Within ML-r²SCAN, Nb₃Pb on an a-ZrO₂ substrate (remark: a learned potential made the glass) is found to have a rigid work of separation of 1.16 J m-2.